Estimates for ideal, clean interfaces

CuZn(110) on LaOCl(001) (matlockite structure) | ML-predicted r2SCAN+rVV10 (remark: this method failed a lab check: a work of adhesion's change between two substrates) | interface separation energy 0.4 J/m2
Pa-3 RuTe2(111) on F-43m InSb(111)A | ML-predicted r2SCAN+rVV10 | work of separation per unit area 1.51 J/m2
P6/mmm LaGa2(10-12) on Fm-3m Th(111) | ML-predicted r2SCAN+rVV10 | work of separation per unit area 2.35 J/m2
potassium lanthanum sulfide (0001) [R-3m]/LaOS(110) [Cmce] interface | ML-predicted r2SCAN+rVV10 | work of separation per unit area 0.8 J/m2
P-43m Cu3TaS4(100) on P63mc GaN(11-20) | ML-predicted r2SCAN+rVV10 | work of separation per unit area 1.2 J/m2
Fm-3m RbF(100) on Pmn21 Te2SO7(010) | ML-predicted r2SCAN+rVV10 | work of separation per unit area 0.13 J/m2
niobium nitride (100) [Fm-3m]/Te4O9(0001) [R-3] interface | ML-predicted r2SCAN+rVV10 (remark: this method failed a lab check: work of separation) | work of separation per unit area 1.56 J/m2
Pm-3m MgPd(100) on Fm-3m Cs2GeF6(111) | ML-predicted r2SCAN+rVV10 (remark: this method failed a lab check: work of separation) | work of separation per unit area 0.34 J/m2
lithium hexafluorozirconate (10-10) [P-31m]/beryllium sulfide (110) [F-43m] interface | ML-predicted r2SCAN+rVV10 | work of separation per unit area 0.28 J/m2
Pm-3m VIr3(110) on I-42d MgSiAs2(100) | ML-predicted r2SCAN+rVV10 (remark: this method failed a lab check: work of separation) | work of separation per unit area 2.99 J/m2
KNdTe2(10-14) [R-3m]/SiC2N4(100) [Pn-3m] interface | ML-predicted r2SCAN+rVV10 | work of separation per unit area 0.66 J/m2
zinc selenide (110) [F-43m]/V2Se9(110) [C2/c] interface | ML-predicted r2SCAN+rVV10 | work of separation per unit area 0.3 J/m2
diiridium phosphide (110) [Fm-3m]/Nb3Al2C(110) [P4132] interface | ML-predicted r2SCAN+rVV10 | work of separation per unit area 4.52 J/m2
P63/mmc BaNiO3(10-10) on Immm LiC(011) | ML-predicted r2SCAN+rVV10 | work of separation per unit area 0.6 J/m2
ErMg(100) [Pm-3m]/bismuth(0001) [R-3m] interface | ML-predicted r2SCAN+rVV10 | work of separation per unit area 1.9 J/m2
iridium(111) on a lanthanum indate (010) substrate | ML-predicted r2SCAN+rVV10 (remark: this method failed a lab check: a work of adhesion's change between two substrates) | interface separation energy 1.99 J/m2
Cmcm ZrSi(010) on Pm-3m SrTiO3(100) | ML-predicted r2SCAN+rVV10 (remark: this method failed a lab check: work of separation) | work of separation per unit area 1.92 J/m2
Ag(111) on NaCl(110) (rock salt structure) | ML-predicted r2SCAN+rVV10 (remark: this method failed a lab check: a work of adhesion's change between two substrates) | interface separation energy 0.47 J/m2
LiZn(110) [Fd-3m]/HoRh(110) [Pm-3m] interface | ML-predicted r2SCAN+rVV10 | work of separation per unit area 2.22 J/m2
scandium monotelluride (10-13) [P63/mmc]/lithium fluoride (100) [Fm-3m] interface | ML-predicted r2SCAN+rVV10 (remark: this method failed a lab check: work of separation) | work of separation per unit area 0.54 J/m2
PdCoO2(01-12) [R-3m]/molybdenum trioxide (100) [Pnma] interface | ML-predicted r2SCAN+rVV10 (remark: this method failed a lab check: work of separation) | work of separation per unit area 0.72 J/m2
Cmc21 Cs2S3(110) on I222 Ag2BaSnS4(010) | ML-predicted r2SCAN+rVV10 | work of separation per unit area 0.37 J/m2
P-3m1 PdTe2(0001) on P-3m1 La2O3(01-11) | ML-predicted r2SCAN+rVV10 (remark: this method failed a lab check: work of separation) | work of separation per unit area 0.53 J/m2
Fd-3m Bi2Ir2O7(110) on Fd-3m Ca2Nb2O7(110) | ML-predicted r2SCAN+rVV10 (remark: this method failed a lab check: work of separation) | work of separation per unit area 2.39 J/m2